Surrogate-model predictions for known or invented materials (not first-principles results)

Compound & Space group & System & Method & Remark & Ionisation energy [eV] \\
\hline
orthorhombic Sr$_{2}$TmLuB$_{6}$O$_{14}$ & Cmme & (110) slab, from the bulk band edges & ML-DFT-HSE06 & 4f levels left out & 7.74 \\
orthorhombic SrV$_{2}$O$_{5}$ & Pmmn & (001) slab, from the bulk band edges & ML-DFT-HSE06 & - & 5.27 \\
orthorhombic ordered In$_{0.5}$Sc$_{0.5}$N & Pna2$_{1}$ & (210) slab, from the bulk band edges & ML-DFT-r2SCAN & - & 4.96 \\
orthorhombic Cs$_{2}$ZrAs$_{2}$ & Ibam & (130) slab, from the bulk band edges & ML-r2SCAN+rVV10 & - & 2.17 \\
trigonal Ba$_{2}$CaBi$_{2}$ & P$\bar{3}$m1 & (0001) slab, from the bulk band edges & ML-r2SCAN+rVV10 & - & 2.44 \\
K3AuSn4 & Pmmn & (110) surface, from the bulk band edges & ML-DFT-HSE06 & - & 2.76 \\
monoclinic CdAl$_{4}$As$_{4}$S & Cm & (001) slab, from the bulk band edges & ML-r2SCAN+rVV10 & - & 5.10 \\
rhombohedral Ca$_{4}$LaSc$_{3}$Cu$_{4}$Se$_{12}$ & R$\bar{3}$m & (0001) slab, from the bulk band edges & ML-r2SCAN+rVV10 & - & 5.28 \\
K2CuO2 & I4/mmm & (001) surface, from the bulk band edges & ML-r2SCAN+U & - & 2.80 \\
monoclinic K$_{3}$Li$_{2}$Al$_{3}$Se$_{8}$ & C2/m & (201) slab, from the bulk band edges & ML-r2SCAN+rVV10 & - & 4.94 \\
tetragonal RbAlS$_{2}$ & I$\bar{4}$2d & (110) slab, from the bulk band edges & ML-DFT-HSE06 & - & 6.13 \\
Ag5TaO5 & C2/m & (001) surface, from the bulk band edges & ML-DFT-r2SCAN & - & 5.21 \\
monoclinic Li$_{2}$LaYTe$_{4}$ & P2$_{1}$/m & (10$\bar{1}$) slab, from the bulk band edges & ML-r2SCAN+rVV10 & - & 4.90 \\
orthorhombic Y$_{3}$NbO$_{7}$ & C222$_{1}$ & (301) slab, from the bulk band edges & ML-DFT-r2SCAN & - & 6.40 \\
orthorhombic Co$_{3}$ZrO$_{5}$ & Pca2$_{1}$ & (001) slab, from the bulk band edges & ML-DFT-HSE06 & - & 6.22 \\
NaYSi2O6 & C2/c & (20-1) surface, from the bulk band edges & ML-DFT-HSE06 & - & 8.15 \\